{"compound": "Ibam SiS₂(010)/P6₃/mmc C(0001) interface", "method": "ML-r2SCAN+rVV10", "remark": "this method failed a lab check", "interface separation energy [J m⁻²]": 0.2}
{"compound": "BaCu₂O(AsO₄)", "space_group": "P2₁2₁2₁", "system": "(201) slab", "method": "ML-r²SCAN", "VBM depth below vacuum [eV]": 4.9}